Estimated by a model fitted to DFT

When the potassium-oxygen pair (K<sub>i</sub>–O<sub>i</sub>) in monoclinic hafnium(IV) oxide is calculated with ML-predicted hybrid DFT (HSE06), the association energy (positive = bound) for Fermi energy at mid-gap is 0.99 eV.